Learned estimates of DFT results for real and hypothetical materials (not first-principles results).

an ML model of a learned potential predicts that non-crystalline Si29.9Al4.1O66 has a dens. of 2.22 g cm⁻³.

ML-DFT-r2SCAN gives amorphous Ta54Zn34Si12 oxide (remark: a learned potential made the glass) a static dielectric constant of 14.9.

ML-r2SCAN+rVV10 gives non-crystalline germanium-tellurium-selenium (19 at.% Ge, 14 at.% Te and 67 at.% Se) (remark: a learned potential made the glass) a ΔE_f of -0.08 eV atom⁻¹.

an ML model of a learned potential predicts that non-crystalline silicon-tellurium-selenium (19 at.% Si, 26 at.% Te and 55 at.% Se) has a dens. of 3.96 g cm⁻³.

ML-r2SCAN+rVV10 gives non-crystalline hafnium-antimony-tellurium (17 at.% Hf, 29 at.% Sb and 54 at.% Te) (remark: a learned potential made the glass) a ΔE_f of -0.28 eV atom⁻¹.

ML-DFT-HSE06 gives orthorhombic CdMg(NH2)F3 [Pmn2_1] an estimated bandgap of 4.47 eV.

ML-HSE06 + SOC gives In0.375Al0.125Ga0.5As/InAs0.25P0.75 on InP(110) (remark: this method failed a lab check) a conduction band discontinuity ΔE_c (positive if higher in InAs0.25P0.75) of 0.09 eV.

ML-DFT-r2SCAN gives hexagonal YMg2ScB8 [P6/mmm] a bulk resistivity at room temperature of 12.3 μΩ-cm.

ML-DFT-r2SCAN predicts that a tetragonal Pd4MoC4(001) slab [I4/m] has an O adsorption energy (r2SCAN) of 0.35 eV.

ML-r2SCAN+rVV10 predicts that the VN (100)/WS2 monolayer junction has an unrelaxed separation energy per unit area of 0.57 J/m².

ML-r2SCAN with HSE06 band edges predicts that interstitial H in SrGaAlS4 [P4/nbm] (in the growth that favours it most) (remark: further charges may be stable) has a midgap formation energy of 1.59 eV.

ML-DFT-r2SCAN gives a monoclinic Ga24Ge5MnO48(101) slab [P2/m] a surface energy γ of 1.09 J/m².

ML-DFT-r2SCAN gives HfTi deposited on amorphous Al2O3 (remark: a learned potential made the glass) an unrelaxed interfacial separation energy per unit area of 4.12 J/m².

ML-r2SCAN and r2SCAN+rVV10 predicts that orthorhombic HfSiTe4 [Cmc2_1] has a static ε_r of 15.2.

ML-DFT-r2SCAN gives rhombohedral ZrSc2N2 [R-3m] a formation energy per atom of -1.67 eV atom⁻¹.

ML-r2SCAN+rVV10 predicts that non-crystalline Si24La9Y4.5O50.6N11.9 (remark: a learned potential made the glass) has a ΔE_f of -2.92 eV atom⁻¹.

ML-r2SCAN+rVV10 predicts that monoclinic Cs6K18Tl8Sb9As3 [C2/c] has a bulk modulus of 16.0 GPa.

ML-r2SCAN with hybrid band edges predicts that amorphous Hf0.6Si0.4O1.22N0.52 on 4H-SiC (remark: a learned potential made the glass; this method failed a lab check) has a CBO (Hf0.6Si0.4O1.22N0.52 relative to 4H-SiC) of 0.95 eV.

ML-DFT-r2SCAN predicts that cubic Ga4TeSb3 [P-43m] has a bulk modulus of 47.5 GPa.

ML-r2SCAN, quasi-harmonic to first order predicts that triclinic Cu2PbO4 [P-1] has a r2SCAN-calculated average linear thermal expansivity at T = 300 K of 9.6 ppm/K.

ML-DFT-r2SCAN gives crystalline Al3IrN4 deposited on amorphous ZrO2, with 4.5 interfacial O atoms per nm² (remark: a learned potential made the glass) an unrelaxed interfacial separation energy per unit area of 4.83 J/m².

ML-DFT-HSE06 gives cubic RbBaCl3 [Pm-3m] an estimated bandgap of 5.75 eV.

ML-r2SCAN with hybrid band edges predicts that amorphous Si0.6La0.4O1.8 on monolayer MoSe2 (remark: a learned potential made the glass; this method failed a lab check) has a CBO (Si0.6La0.4O1.8 relative to MoSe2) of 2.77 eV.

ML-DFT-r2SCAN predicts that an isolated S solute atom in Pt has a solution energy E_sol (elemental solute reference) of 1.76 eV.